Output of a DFT surrogate for real and hypothetical materials (not simulated directly):

## RhBi2 on 6H-SiC(0001)
ML-r²SCAN with HSE06 band edges results
remark: this method failed a lab check
electron barrier: 1.19 eV

## YGa2/In2AsP(001)
ML-r²SCAN with HSE06 band edges results
remark: this method failed a lab check
electron barrier: -0.24 eV

## BeCu/Si(100)
ML-r²SCAN with HSE06 band edges results
remark: this method failed a lab check
electron barrier: 0.50 eV

## YGe on diamond(001)
ML-r²SCAN with HSE06 band edges results
remark: this method failed a lab check
electron barrier: 4.36 eV

## PtSn/GaAs(110)
ML-r²SCAN with HSE06 band edges results
remark: this method failed a lab check
electron barrier: 0.76 eV

## Mg3La/Ge(111)
ML-r²SCAN with HSE06 band edges results
remark: this method failed a lab check
electron barrier: 0.45 eV

## RhGe on ZnO(0001)
ML-r²SCAN with HSE06 band edges results
remark: this method failed a lab check
electron barrier: -0.05 eV

## Zr3Ga2/AlN(000-1)
ML-r²SCAN with HSE06 band edges results
remark: this method failed a lab check
electron barrier: 2.39 eV

## PdCu3/SiGe(100)
ML-r²SCAN with HSE06 band edges results
remark: this method failed a lab check
electron barrier: 0.70 eV

## TiRu/CdSe(000-1)
ML-r²SCAN with HSE06 band edges results
remark: this method failed a lab check
electron barrier: 0.19 eV

## YC2 on Cd2SeTe(001)
ML-r²SCAN with HSE06 band edges results
remark: this method failed a lab check
electron barrier: -0.29 eV

## TiSb2 on GaN(0001)
ML-r²SCAN with HSE06 band edges results
remark: this method failed a lab check
electron barrier: 0.46 eV

## ScCu2Ga/Si(110)
ML-r²SCAN with HSE06 band edges results
remark: this method failed a lab check
electron barrier: 0.34 eV

## Mg2Er on diamond(111)
ML-r²SCAN with HSE06 band edges results
remark: this method failed a lab check; 4f levels left out
electron barrier: 4.19 eV

## TaNi2/CdSe(000-1)
ML-r²SCAN with HSE06 band edges results
remark: this method failed a lab check
electron barrier: 0.27 eV

## NbMnGe/InGaAs2(110)
ML-r²SCAN with HSE06 band edges results
remark: this method failed a lab check
electron barrier: -0.15 eV

## YPt3/AlGaN2(0001)
ML-r²SCAN with HSE06 band edges results
remark: this method failed a lab check
electron barrier: 2.05 eV

## Ca5Sb3/c-BN(001)
ML-r²SCAN with HSE06 band edges results
remark: this method failed a lab check
electron barrier: 3.18 eV

## ScGa2/InGaP2(110)
ML-r²SCAN with HSE06 band edges results
remark: this method failed a lab check
electron barrier: 0.69 eV

## MoIr/InGaAs2(110)
ML-r²SCAN with HSE06 band edges results
remark: this method failed a lab check
electron barrier: -0.18 eV

## Nb6C5 on SiGe(001)
ML-r²SCAN with HSE06 band edges results
remark: this method failed a lab check
electron barrier: 0.57 eV

## NbH2/ZnO(0001)
ML-r²SCAN with HSE06 band edges results
remark: this method failed a lab check
electron barrier: -0.15 eV

## Ti2Ga3 on AlN(000-1)
ML-r²SCAN with HSE06 band edges results
remark: this method failed a lab check
electron barrier: 2.36 eV

## YAu on 6H-SiC(0001)
ML-r²SCAN with HSE06 band edges results
remark: this method failed a lab check
electron barrier: 1.15 eV

## V3Pd/β-Ga2O3(001)
ML-r²SCAN with HSE06 band edges results
remark: this method failed a lab check
electron barrier: 0.03 eV

## VNi2 on Si(110)
ML-r²SCAN with HSE06 band edges results
remark: this method failed a lab check
electron barrier: 0.55 eV

## WIr3/6H-SiC(0001)
ML-r²SCAN with HSE06 band edges results
remark: this method failed a lab check
electron barrier: 1.79 eV

## CoGa3 on c-BN(110)
ML-r²SCAN with HSE06 band edges results
remark: this method failed a lab check
electron barrier: 2.66 eV

## RhSi/c-BN(001)
ML-r²SCAN with HSE06 band edges results
remark: this method failed a lab check
electron barrier: 3.16 eV

## Au3Zn/3C-SiC(110)
ML-r²SCAN with HSE06 band edges results
remark: this method failed a lab check
electron barrier: 0.54 eV

## ScGa2/Ga2AsP(001)
ML-r²SCAN with HSE06 band edges results
remark: this method failed a lab check
electron barrier: 0.85 eV

## ScAg4 on InAlAs2(001)
ML-r²SCAN with HSE06 band edges results
remark: this method failed a lab check
electron barrier: 0.30 eV